None of the values below was calculated or measured; each is a machine-learned estimate of what the named method would yield. Some random noise has been added.

For reference, the ML-r2SCAN+rVV10 work of separation after relaxation for an interface holding Al at an areal density of 11.4 nm^-2 between NiAl(110) and TiC(110) (remark: this method has passed no lab check, and failed one on pairs that react) is 2.57 J/m^2.
Here the complex binding energy (neutral defects, positive if bound) for the complex formed by chromium substituting for gallium and vanadium substituting for gallium in wurtzite GaN is given by ML-HSE06 hybrid DFT as about 0.3 eV.
What does ML-HSE06 hybrid DFT give for the complex binding energy (neutral pair from neutral constituents, energy released on pairing) of Be on Zn's site next to interstitial Co in zinc-blende ZnS (F-43m)? 1.1 eV.
The ML-HSE06 hybrid DFT result for the total vacancy-dopant binding energy of a monovacancy with four Be substituted in its first shell in diamond-cubic Ge (Fd-3m) (remark: all defects neutral) is about 2.6 eV.
In ML-HSE06 hybrid DFT, the binding energy of the complex for neutral pair from neutral constituents (> 0 is attractive) associated with a pair made of a substitutional tellurium atom and a substitutional scandium atom (Te(Si)–Sc(Si)) in Si is about 2.5 eV.
Applied to C on F's site next to interstitial Ni in CaF2 (Fm-3m), ML-HSE06 hybrid DFT gives the Eb (positive = bound) for neutral pair from neutral constituents as 5.6 eV.
The predicted segregation energy per dopant atom for Te at a site normally held by Si at the junction of Hf5Ge3 and Si(111) (remark: an idealized interface), using ML-r2SCAN meta-GGA, is -2.2 eV.
What does ML-r2SCAN+rVV10 give for the relaxed separation energy per unit area of a layer of Sn(100) on a substrate of PtSi(111) with F at 0.50 monolayer coverage sandwiched between them (remark: this method has passed no lab check, and failed one on pairs that react)? 0.82 J/m^2.
For the relaxed film-substrate work of separation for Zn(0001) in contact with Ti-terminated Ti5Si3(10-11) across an interface containing N at a coverage of 0.81 ML (remark: this method has passed no lab check, and failed one on pairs that react), the ML-r2SCAN+rVV10 value is about 0.6 J/m^2.
As for Si-terminated RuSi(111) coated with Pb(111), with 4.9 Cl atoms per square nanometre at the boundary (remark: this method has passed no lab check, and failed one on pairs that react), the work of separation (relaxed, with the impurity staying on whichever surface gives the lower energy) with ML-r2SCAN+rVV10 comes out at 0.7 J/m^2.
The ML-HSE06 hybrid DFT number for the binding energy of the complex (neutral pair from neutral constituents, energy released on pairing) of the indium-lithium pair (InSi–LiSi) in zinc-blende GeSi (#216, modeled as an ordered alloy) is 0.7 eV.
Q: What is the ML-HSE06 hybrid DFT cumulative binding energy for a monovacancy with three Be substituted in its first shell in diamond cubic Si (Fd-3m) (remark: all defects neutral)? A: about 4.77 eV.
Evaluating the interfacial segregation energy for an extra Cr atom between lattice sites at the interface that Si(100) forms with a-Sn0.6Zn0.4O1.6 (remark: an idealized interface; a learned potential made the glass) with ML-r2SCAN meta-GGA gives -0.7 eV.
Here the total binding energy (energy released on assembling the neutral cluster from isolated neutral defects) for the vacancy-dopant cluster Ga4V in diamond-cubic Ge (Fd$\bar{3}$m) is given by ML-HSE06 hybrid DFT as 2.39 eV.
